Properties predicted by machine learning for materials that may not exist

Compound	Symmetry	System	Functional	Remark	Result
crystalline MoTi on a-HfSiO4	-	-	ML-DFT (r2SCAN)	a learned potential made the glass; this method failed a lab check	effective work function 4.1 eV
Th3In(210) surface	Pm-3m	-	ML-RPBE	-	adsorption energy of O by RPBE -2.9 eV
Ti5Si3 on GaSb(110)	-	-	ML-DFT (r2SCAN)	-	interface energy 1.0 J/m²
Al3Os on a-Al2O3, with 2 O/nm² at the interface	-	-	ML-DFT (r2SCAN)	a learned potential made the glass	unrelaxed work of separation 2.4 J/m²
FeTiTe	F-43m	for T = 300 K	ML-DFT (r2SCAN)	-	isotopically pure lattice thermal conductivity 27 W/(m K)
Zr3C2N	P-3m1	-	ML-DFT (r2SCAN)	-	formation energy -1.4 eV per atom
Pd3B/InAlAs2 (001) interface	-	-	ML-r²SCAN with HSE06 band edges	this method failed a lab check	electron barrier 0.7 eV
CaSn4Te7S2	R-3	-	ML-hybrid DFT (HSE06)	-	estimated band gap 0.4 eV
Ge3BaTe4(11-20) surface	R3m	-	an ML model of the study of adsorption in HSE06 (starting from r²SCAN's structures)	-	adsorption energy of S by HSE06 0.1 eV
film of Pb (001) on WC-terminated W2C (110)	-	-	ML-r²SCAN+rVV10	this method failed a lab check	work of separation 1.9 J/m²
Si3Bi2RuAu2O14	P1	-	ML-DFT (r2SCAN)	-	estimated band gap 0.6 eV
alpha-Ba2ZrF8(100) surface	-	from the bulk band edges	ML-DFT (r2SCAN)	-	ionization potential 8.0 eV